Estimated by a model fitted to DFT

Formula  Space group  System  Functional  Remark  Result
4H-SiC  -  F on Si's site next to interstitial F  surrogate HSE06  shallow levels aren't counted  transition level for +2/+1 relative to the VBM 1.21 eV
monoclinic HfO2  -  single P atom replacing O next to W on the Hf sublattice  surrogate HSE06  -  neutral-state association energy 2.35 eV
alpha-quartz SiO2  -  arsenic in place of one oxygen atom paired with an O_i interstitial  ML-estimated HSE06  shallow levels aren't counted  -1/-3 thermodynamic level (from VBM) 6.46 eV
ZrO2  P21/c  Mn migration by the interstitial mechanism, monoclinic, charge 0  ML-r2SCAN  -  kinetic barrier to long-range diffusion 2.57 eV
θ-Al2O3  C2/m  vacancy left by a missing O atom next to Ba occupying one Al site  ML-predicted HSE06  -  binding energy (Fermi level at the conduction band's bottom) 1.18 eV